Task: estimate the ML-r2SCAN meta-GGA result for the (1 0 0) surface of intermetallic SrCu4Ag8 (I4/mmm, no. 139).
Answer: surface energy 1.0 J/m²

Q: What does ML-r²SCAN with HSE06 band edges give for a NbO/Si(110) Schottky junction (remark: this method failed a lab check)?
A: The electron barrier is 0.4 eV.